Machine-learning estimates, not calculations

| compound | theory | work of separation [J/m^2] |
|---|---|---|
| Im-3m Mo(100) on P-6m2 MoC(10-10) | surrogate r2SCAN+rVV10 | 5.47 |
| RuAl (100) covered by CuAl (001) | surrogate r2SCAN+rVV10 | 5.12 |